Surrogate-model predictions

According to ML-predicted r2SCAN+rVV10, a film of Ni3C(01-12) on Al(111) has a W_sep of 4.3 J m-2. According to ML-predicted r2SCAN+rVV10, Ca(111) on NiSi2(110) (fluorite structure) (remark: this method has passed no lab check, and failed one on pairs that react) has a W_sep of 2.3 J m-2. According to ML-predicted r2SCAN+rVV10, a film of ScGe(111) on Mg(0001) has a W_sep of 1.4 J m-2. According to ML-predicted r2SCAN+rVV10, I-43m Ca4Al6O13(100) on P-4m2 InGaSb2(001) [zincblende (100)] has a W_sep of 0.8 J m-2. According to ML-predicted r2SCAN+rVV10, P63/mmc Nb4AlC3(0001) on Pm-3m ErMg(111) has a W_sep of 3.3 J m-2. At the ML-predicted r2SCAN+rVV10 level, a film of Ta3Al2C(110) on PbS(110) (remark: this method failed a lab check: work of separation) shows a W_sep of 2 J m-2. According to ML-predicted r2SCAN+rVV10, F-43m GaP(110) on Fm-3m K2O(110) has a W_sep of 1.1 J m-2. According to ML-predicted r2SCAN+rVV10, a film of ErMg(100) on Ge4As2Te7(0001) (remark: this method failed a lab check: work of separation) has a W_sep of 2.7 J m-2. At the ML-predicted r2SCAN+rVV10 level, a film of TiRu(100) on CaGa2As2(11-20) (remark: this method failed a lab check: work of separation) shows a W_sep of 3.3 J m-2. According to ML-predicted r2SCAN+rVV10, a film of SrHg(110) on Hf5Si3(10-10) has a W_sep of 2.2 J m-2. According to ML-predicted r2SCAN+rVV10, a film of ErAs(100) on Ta5B6(111) has a W_sep of 2.3 J m-2. At the ML-predicted r2SCAN+rVV10 level, C2/m As2Te3(201) on Fm-3m TbN(100) shows a W_sep of 0.6 J m-2. According to ML-predicted r2SCAN+rVV10, a film of Sm2O2Te(103) on CaCl2(110) has a W_sep of 0.7 J m-2. According to ML-predicted r2SCAN+rVV10, a film of Ni3B(010) on NiGe(011) has a W_sep of 3.7 J m-2. At the ML-predicted r2SCAN+rVV10 level, a film of Zn(0001) on LaGa2(0001) shows a W_sep of 2 J m-2. At the ML-predicted r2SCAN+rVV10 level, P63/mmc Cd(0001) on Fd-3m YNi2(111) shows a W_sep of 2.4 J m-2. According to ML-predicted r2SCAN+rVV10, a film of ZrMo2(100) on tetragonal YSi2(101) has a W_sep of 3.8 J m-2. According to ML-predicted r2SCAN+rVV10, P63/mmc MoTe2(0001) on P63/mmc BaAgSb(10-10) has a W_sep of 0.5 J m-2. According to ML-predicted r2SCAN+rVV10, Pm-3m NbRh3(111) on P4/nmm LaCuOS(001) (remark: this method failed a lab check: work of separation) has a W_sep of 2.1 J m-2. According to ML-predicted r2SCAN+rVV10, a film of Li(100) on YSi(111) has a W_sep of 1.3 J m-2. According to ML-predicted r2SCAN+rVV10, a film of Ba2BiSbO6(10-14) on CoO(100) has a W_sep of 1 J m-2. At the ML-predicted r2SCAN+rVV10 level, Cu3Au(111) on Mo2N(100) (anti-anatase structure) (remark: this method has passed no lab check, and failed one on pairs that react) shows a W_sep of 2.9 J m-2. At the ML-predicted r2SCAN+rVV10 level, a film of Ir3Si4(100) on tetragonal HfO2(001) (remark: this method failed a lab check: work of separation) shows a W_sep of 1.6 J m-2. At the ML-predicted r2SCAN+rVV10 level, a film of AuSn4(001) on CrB(111) shows a W_sep of 1.6 J m-2.